1. Sr2Pt2Al3Sn (Cm, no. 8): ML-r2SCAN daylight through a 10 nm film 37.9 %
2. Ti4CuB14 (Pnnm): ML-r2SCAN daylight through a 10 nm film 26.2 %
3. ZrV2Zn2Au3 (P3): ML-r2SCAN daylight through a 10 nm film 18.7 %
4. Mg8RuNi2 (C2/m, no. 12): ML-r2SCAN daylight through a 10 nm film 21.9 %